Machine-learning estimates, not calculations

4H-SiC, defect pair of Ga substituting for Si and Ag substituting for Si (GaSi–AgSi) | ML-predicted hybrid DFT (HSE06) | Eb (isolated defects minus complex) for Ag_Si′′ + Ga_Si′ ⇌ (Ag_Si–Ga_Si)′′′ -0.72 eV
diamond cubic Si (space group Fd-3m), Ca on Si's site next to interstitial Na | ML-predicted hybrid DFT (HSE06) | Eb (isolated defects minus complex) for Ca_Si^× + Na_i^• ⇌ (Ca_Si–Na_i)^• 0.56 eV